Learned estimates of DFT results for materials that may not exist

| crystal | functional | n-type Schottky barrier height [eV] |
|---|---|---|
| Au(111) on top of MgF2(100) | ML-r2SCAN+rVV10 with HSE06 band edges | 3.25 |
| Mg(0001) on top of Sb2O3(100) | ML-r2SCAN+rVV10 with HSE06 band edges | 0.75 |
| Ni(111) on top of Si2N2O(010) | ML-r2SCAN+rVV10 with HSE06 band edges | 4.25 |
| Bi(0001) on top of YF3(111) | ML-r2SCAN+rVV10 with HSE06 band edges | 4.25 |
| Sc(0001) on top of YAlO3(001) | ML-r2SCAN+rVV10 with HSE06 band edges | 2.45 |
| Cu(111) on top of CaSnO3(001) | ML-r2SCAN+rVV10 with HSE06 band edges | 0.81 |
| Os(0001) on top of MgCO3(10−14) | ML-r2SCAN+rVV10 with HSE06 band edges | 2.91 |
| Pt(111) on top of rutile-type TiO2(110) | ML-r2SCAN+rVV10 with HSE06 band edges | 0.74 |
| Rh(111) on top of Si-terminated La2SiO5(010) | ML-r2SCAN+rVV10 with HSE06 band edges | 2.69 |
| Sn(100) on top of BeAl2O4(101) | ML-r2SCAN+rVV10 with HSE06 band edges | 4.57 |
| Ti(0001) on Sc2Si2O7(111) (thortveitite structure) | ML-r2SCAN+rVV10 with HSE06 band edges | 1.60 |
| CuZn(110) on ScN(001) (rock salt structure) | ML-r2SCAN+rVV10 with HSE06 band edges | -0.10 |